Estimated by a model fitted to DFT

Task: estimate the ML-HSE06 result for the Cl_Si-K_i complex in silicon.
Answer: binding energy of the neutral pair 1.07 eV

Task: estimate the estimated HSE06 result for Si substituting for Ga beside a Re_Ga substitution in wurtzite GaN (remark: shallow levels aren't counted).
Answer: location of ε(+3/+2) above the valence band edge 1.1 eV

Task: estimate the estimated HSE06 result for substitutional As on the O site and one Be atom in place of a host Hf atom side by side in HfO2 (space group Pca21) (remark: shallow levels aren't counted).
Answer: E(-2/-3) − E_VBM 3.31 eV

Task: estimate the estimated r2SCAN result for the +4 state of the C interstitial in θ-Al2O3.
Answer: diffusion barrier 1.77 eV

Task: estimate the ML-predicted HSE06 result for a complex of substitutional calcium on the silicon sublattice and the silicon vacancy in alpha-quartz SiO2.
Answer: binding energy (positive if they attract) (Ca_Si(+2) + v_Si(0) → Ca_Si–v_Si(+2)) 4.36 eV

Q: What does ML-predicted HSE06 give for Mo on Ga's site next to interstitial Na in β-Ga2O3?
A: The binding energy of the +4 complex is -1.04 eV.

Task: estimate the estimated HSE06 result for a complex of niobium replacing a zirconium atom and phosphorus substituting for oxygen in monoclinic ZrO2.
Answer: binding energy of the pair in charge state 0 0.77 eV

Q: What does estimated HSE06 give for an Al_Ge substitution next to a Na atom at an interstitial site in rutile GeO2?
A: The binding energy at E_F = the conduction band's bottom is 0.53 eV.

Q: What does ML-estimated HSE06 give for Nb on B's site next to a vacancy of B in BN (space group F-43m) (remark: shallow levels aren't counted)?
A: The energy of the -2/-3 transition above the valence band top is 5.57 eV.

Task: estimate the surrogate HSE06 result for N replacing a Si atom beside substitutional Mg on the Si sublattice in 4H-SiC (remark: shallow levels aren't counted).
Answer: ε(0/-1) referenced to the valence band edge 0.83 eV

Q: What does estimated HSE06 give for substitutional Cu on the Hf sublattice paired with an Y atom occupying a Hf site in HfZrO4 (space group Pc) (an ordered alloy)?
A: The equilibrium binding energy at mid-gap is -0.1 eV.